According to ML-r²SCAN and r²SCAN+rVV10, I6SrTh (space group P-31c) has a total (electronic + ionic) dielectric constant of 7.1.
At the ML-r²SCAN level, Tl2Ge2O7 (space group Fd-3m) shows a total (electronic + ionic) dielectric constant of 19.7.
At the ML-r²SCAN and r²SCAN+rVV10 level, K2Te5 (space group C2/m) shows a total (electronic + ionic) dielectric constant of 26.3.
At the ML-r²SCAN+D4 level, B15S16Sb (space group Cm) shows a total (electronic + ionic) dielectric constant of 8.3.